formula	functional	remark	effective metal work function [eV]
largely disordered Zr₃Ir on top of Al₂O₃	ML-r2SCAN	a learned potential made the glass; this method failed a lab check	3.6
crystalline V₃MoC₄ on top of HfO₂	ML-r2SCAN	a learned potential made the glass; this method failed a lab check	4.4
NiSc on top of ZrO₂	ML-r2SCAN	a learned potential made the glass; this method failed a lab check	3.6
crystalline AuNb on top of Al₂O₃, interfacial oxygen 7 nm⁻²	ML-r2SCAN	a learned potential made the glass; this method failed a lab check	4.9
Hf₃Al on top of ZrO₂, interfacial oxygen 4.5 nm⁻²	ML-r2SCAN	a learned potential made the glass; this method failed a lab check	3.6
crystalline RhW on top of ZrO₂, interfacial oxygen 2 nm⁻²	ML-r2SCAN	a learned potential made the glass; this method failed a lab check	4.4
crystalline Ru₃V on top of HfO₂	ML-r2SCAN	a learned potential made the glass; this method failed a lab check	4.3
Mo₃Pb on top of ZrO₂	ML-r2SCAN	a learned potential made the glass; this method failed a lab check	4.2
crystalline W3Ru on amorphous HfSiO4	ML-r2SCAN	a learned potential made the glass; this method failed a lab check	4.5
SbCa on top of HfO₂	ML-r2SCAN	a learned potential made the glass; this method failed a lab check	3.5
Ta₃Si on top of HfSiO₄	ML-r2SCAN	a learned potential made the glass; this method failed a lab check	4.2
La₃Ta on top of Al₂O₃, interfacial oxygen 4.5 nm⁻²	ML-r2SCAN	a learned potential made the glass; this method failed a lab check	3.2
crystalline Hf₃LaN₄ on top of Al₂O₃	ML-r2SCAN	a learned potential made the glass; this method failed a lab check	4.5
Hf₃Pb on top of Al₂O₃	ML-r2SCAN	a learned potential made the glass; this method failed a lab check	3.8
Al₃Ti on top of HfO₂	ML-r2SCAN	a learned potential made the glass; this method failed a lab check	3.5
IrTi on top of HfSiO₄	ML-r2SCAN	a learned potential made the glass; this method failed a lab check	4.2